Surrogate-model predictions

Formula; Symmetry; Case; Method; Remark; Result
diamond cubic Si; Fd-3m; Ag_Si-Cr_i complex; surrogate HSE06; shallow levels aren't counted; 0/-1 level relative to the VBM 0.89 eV
monoclinic HfO2; -; B_Hf substitutional defect paired with the Lu_Hf substitutional defect at nearest-neighbour distance; ML-predicted HSE06; shallow levels aren't counted; thermodynamic -2/-3 level above the valence band 5.5 eV